Estimates for ideal, clean interfaces

[ML-estimated r2SCAN+rVV10] P42/mnm TaO2(110) on I-42d ZnGeP2(100) (remark: this method failed a lab check: work of separation): work of interfacial separation = 1.01 J m-2
[ML-estimated r2SCAN+rVV10] Ir (111) on top of Al (110): work of interfacial separation = 4.99 J m-2